Surrogate-model predictions

crystal; symmetry; system; method; remark; result
4H-SiC; -; Ti on Si's site next to interstitial Cu; surrogate HSE06; shallow levels aren't counted; thermodynamic 0/-1 level above the valence band 2.67 eV
low quartz (SiO2); -; Ga on Si's site next to Li on Si's site; estimated HSE06; shallow levels aren't counted; thermodynamic charge transition level (-3/-4) from the valence band 5.36 eV
orthorhombic Si2N2O; -; single Co interstitial paired with Mg substituting for Si at nearest-neighbour distance; surrogate HSE06; -; binding energy of the neutral pair 6.12 eV
wurtzite ZnO; -; N_O-Na_i complex; ML-estimated HSE06; -; binding energy for N_O(+3) + Na_i(+1) → N_O–Na_i(+4) -1.15 eV
monoclinic HfO2; -; nearest-neighbor pair of K at a Hf site and a F atom occupying an O site; ML-predicted HSE06; -; energy lowering upon pairing, F_O(+1) + K_Hf(-3) → F_O–K_Hf(-2) 1.47 eV
SnO; P4/nmm; In_int(+3), tetragonal; ML-estimated HSE06; -; kinetic barrier to long-range diffusion 0.77 eV
HfZrO4; Pc; Be on Zr's site next to interstitial O, an ordered alloy; ML-estimated HSE06; shallow levels aren't counted; E_C − ε(-2/-4) 2.87 eV
bulk 2H-WSe2; -; complex of substitutional Ti on the W sublattice and a V_Se vacancy; ML-predicted HSE06; -; binding energy of the -1 complex 0.36 eV
tetragonal ZrO2; -; mobile interstitial In with charge +3; ML-predicted HSE06; -; migration barrier 2.1 eV
Y2O3; Ia-3; +3 state of Ti in interstitial configuration, bixbyite; ML-predicted r2SCAN; -; energy barrier for diffusion (excluding formation) 1.95 eV
cubic Sc2O3; Ia-3; Al_Sc-Na_Sc pair; ML-predicted HSE06; shallow levels aren't counted; ε(0/-2) − E_V 1.34 eV
wurtzite BeO; P63mc; N-on-O substitution paired with Ti on the Be sublattice at nearest-neighbour distance; ML-predicted HSE06; shallow levels aren't counted; +1/0 level, VBM-referenced 5.31 eV
silicon; -; Mo on Si's site next to interstitial O; ML-HSE06; -; binding energy for Mo_Si(+1) + O_i(0) → Mo_Si–O_i(+1) 0.25 eV
wurtzite AlN; P63mc; Mn-on-Al substitution with a single Sn atom replacing Al as its nearest neighbour; ML-HSE06; shallow levels aren't counted; transition level for +1/0 relative to the VBM 1.78 eV
diamond; -; O interstitial carrying total charge 0; ML-predicted r2SCAN; -; migration barrier 3.35 eV
cuprite (Cu2O); -; Hf in place of one Cu atom next to an O_i interstitial; ML-estimated HSE06; -; binding energy evaluated at the conduction band's bottom 1.52 eV
zinc-blende ZnS; -; vacancy-mediated Re_Zn (V_Zn partner), q = -2; ML-predicted r2SCAN; -; energy barrier for diffusion (excluding formation) 1.7 eV
zinc-blende InP; F-43m; substitutional Li on the In site and As on the In sublattice on neighbouring sites; estimated HSE06; -; binding energy of the complex formed via As_In(+1) + Li_In(-2) → As_In–Li_In(-1) 0.7 eV
NiSi; -; Sc_Si-V_Si pair, orthorhombic; ML-estimated r2SCAN; -; hopping barrier for long-range diffusion 1.9 eV
bulk hexagonal BN; -; nearest-neighbor pair of a N_B substitution and substitutional In on the B sublattice; surrogate HSE06; shallow levels aren't counted; 0/-1 thermodynamic level (from VBM) 4.46 eV
θ-Al2O3; -; carbon on the oxygen site paired with zinc at an aluminum site; ML-estimated HSE06; -; binding energy (positive if they attract) (C_O(+4) + Zn_Al(0) → C_O–Zn_Al(+4)) 3.18 eV
InGaZnO4; P2/m; 1NN complex of Sc on the Zn sublattice with one Mn atom in place of a host In atom, an ordered alloy; ML-estimated HSE06; -; energy gain upon Mn_In(0) + Sc_Zn(+1) → Mn_In–Sc_Zn(+1) 0.1 eV
SiGe, ordered as zinc blende (the real alloy is random); -; Nb_Si substitution beside substitutional boron on the silicon sublattice; ML-HSE06; -; binding energy (positive if they attract) (B_Si(-1) + Nb_Si(0) → B_Si–Nb_Si(-1)) 0.1 eV